A fitted model's guesses for possibly hypothetical materials (not first-principles results).

ML-r2SCAN+rVV10 run on TiN(100) (Fm3̄m)/Ag₂ZnSnS₄(001) (I4̄2m) stack (remark: this method failed a lab check) finished: work of separation (WoS) = 0.87 J/m²
ML-HSE run on Na₄Mg₂SiSnSe₆S₂ (space group Cm, monoclinic), point defect V_{Se} (remark: further charges may be stable) finished: acceptor level (0/-) above Ev = 2.62 eV
ML-r2SCAN+rVV10 run on Na2Ni3Ge4 (space group P-3m1) finished: estimated bandgap = 0.00 eV
ML-r2SCAN+rVV10 run on HfPI (space group C2/c, monoclinic) finished: ΔEf = -1.16 eV atom⁻¹
ML-HSE run on Sr₂SiO₉As₂ (space group Cc, monoclinic) finished: estimated bandgap = 5.39 eV
ML-r2SCAN+rVV10 with HSE06 band edges run on Zr(0001)–YAlO₃(001) interface finished: electron barrier height = 2.61 eV
ML-r²SCAN run on Al₂O₃ with a crystalline Mo₃Ir overlayer (remark: a learned potential made the glass) finished: unrelaxed work of separation = 2.46 J/m²
an ML model of a dielectric-dependent hybrid with spin–orbit coupling run on AgNbO₃/Ba₀.₅Ca₀.₅HfO₃ heterojunction, (001) orientation, at the in-plane lattice constant of KNbO₃ (remark: this method failed a lab check) finished: ΔEv (AgNbO₃ relative to Ba₀.₅Ca₀.₅HfO₃) = 1.14 eV
ML-r2SCAN+rVV10 run on HfSe₂(0001) (P3̄m1)/Ti₂AlC(0001) (P6₃/mmc) stack (remark: this method failed a lab check) finished: work of separation (WoS) = 2.22 J/m²
ML-r2SCAN+rVV10 run on RbN₃(112) (I4/mcm)/CaO(100) (Fm3̄m) stack (remark: this method failed a lab check) finished: work of separation (WoS) = 0.43 J/m²
ML-r²SCAN run on Ga₃Al₂₈BiO₄₈ (space group P1̄, triclinic), (1̄11) facet finished: surface energy γ = 1.44 J/m²
an ML model of a dielectric-dependent hybrid with spin–orbit coupling run on KNbO3/Sr0.5Pb0.5HfO3 on K0.5Ag0.5TaO3(001) (remark: this method failed a lab check) finished: ΔEc (Sr₀.₅Pb₀.₅HfO₃ relative to KNbO₃) = 1.85 eV